Machine-learning estimates, not calculations

| Formula | Space group | System | Method | Remark | Result |
|---|---|---|---|---|---|
| wurtzite GaN | - | single F interstitial adjacent to an extra Co atom between lattice sites | ML-estimated HSE06 | - | E_B (neutral) 3.43 eV |
| bixbyite Sc2O3 | - | Al on Sc's site next to P on Sc's site | ML-predicted HSE06 | shallow levels aren't counted | transition level above valence band (-2/-4) 5.41 eV |
| HfO2 | Pca21 | nearest-neighbour pair of one Lu atom in place of a host Hf atom and Mo substituting for Hf | surrogate HSE06 | shallow levels aren't counted | -1/-2 transition level relative to the CBM (downward) 1.39 eV |
| hafnon, HfSiO4 | - | Ta-on-Si substitution directly beside Ta substituting for Si | ML-predicted HSE06 | - | energy gain upon Ta_Si(-3) + Ta_Si(-1) → Ta_Si–Ta_Si(-4) 0.28 eV |
| diamond cubic Si | Fd-3m | Pd in place of one Si atom next to a Si interstitial | ML-HSE06 | - | binding energy (positive if they attract) (Pd_Si(-1) + Si_i(0) → Pd_Si–Si_i(-1)) 2.36 eV |
| β-Si3N4 | - | C on Si's site next to I on N's site | ML-HSE06 | - | binding energy (attraction positive) for C_Si(-2) + I_N(0) → C_Si–I_N(-2) 3.55 eV |
| rutile (TiO2) | - | Te on O's site next to interstitial Na | surrogate HSE06 | shallow levels aren't counted | location of ε(+3/+1) above the valence band edge 1.4 eV |
| wurtzite BeO | P63mc | La at a Be site next to a Co interstitial | surrogate HSE06 | shallow levels aren't counted | transition level for +2/+1 relative to the VBM 6.07 eV |
| 4H-SiC | - | Al on Si's site next to Na on C's site | ML-HSE06 | - | energy gain upon Al_Si(-1) + Na_C(+2) → Al_Si–Na_C(+1) 1.53 eV |
| InGaZnO4 | P2/m | +3 state of P_int, ordered crystalline | ML-HSE06 | - | migration barrier 1.72 eV |
| rutile SnO2 | P42/mnm | Sn vacancy paired with interstitial Li | surrogate HSE06 | - | pair binding energy (v_Sn(-1) + Li_i(+1) → v_Sn–Li_i(0)) 1.9 eV |
| θ-Al2O3 | C2/m | C on Al's site next to Zn on Al's site | ML-predicted HSE06 | - | binding energy (positive if they attract) (C_Al(+1) + Zn_Al(+1) → C_Al–Zn_Al(+2)) 0.46 eV |
| zinc-blende GaAs | - | F on As's site next to Mo on Ga's site | ML-predicted HSE06 | - | binding energy, neutral complex from neutral partners 1.09 eV |
| wurtzite AlN | P63mc | C at an Al site next to substitutional Y on the Al sublattice | ML-estimated HSE06 | shallow levels aren't counted | ε(-1/-2) above the valence band maximum 4.92 eV |
| α-quartz SiO2 | - | Ge replacing a Si atom next to an extra, interstitial Be atom | ML-estimated HSE06 | - | binding energy (positive if they attract) (Ge_Si(0) + Be_i(0) → Ge_Si–Be_i(0)) 1.34 eV |
| β-Ga2O3 | - | nearest-neighbor pair of an extra, interstitial C atom and B at a Ga site | ML-estimated HSE06 | - | binding energy (positive if they attract) (B_Ga(+1) + C_i(+2) → B_Ga–C_i(+3)) 1.32 eV |